Estimates only: a machine-learned model predicted what each named method would give, and no value below is a calculation or measurement. Some random noise has been added.

With the ML-predicted r2SCAN functional, the interfacial segregation energy for a single S interstitial at the junction of NbSi2 and Ge(110) (remark: an idealized interface) works out to -4.05 eV.
The ML-predicted r2SCAN result for the interfacial segregation energy (energy at the preferred interface site, taking the semiconductor interior as zero) of a single Ni interstitial at the boundary between Si(111) and a film of Ca (remark: an idealized interface) is -0.6 eV.
For the pairing energy (positive = bound) for neutral defects of the C$_\text{As}$–Na$_\text{i}$ pair in AlAs, ML-predicted HSE06 yields about 1.6 eV.
With the ML-predicted HSE06 functional, the binding energy (positive if they attract) (between neutral defects) for Co on Al's site next to Nb on Al's site in zinc-blende AlAs (F-43m) works out to 0.9 eV.
ML-predicted r2SCAN | a film of Au(111) on Re-terminated ReB2(0001) (rhenium diboride type) with Al impurities at 9.8e14 cm⁻² at the interface (remark: not checked against measurements) | separation energy per unit area (after relaxation, impurity kept on the side that minimizes the energy) | 2.7 J m-2
The ML-predicted r²SCAN+rVV10 functional places the relaxed work of adhesion for the interface between Ni(001) and TiO2-terminated BaTiO3(001) (cubic perovskite type) containing B at a coverage of 0.77 ML (remark: this method failed a lab check: a work of adhesion's change between two substrates) at about 2.78 J m-2.
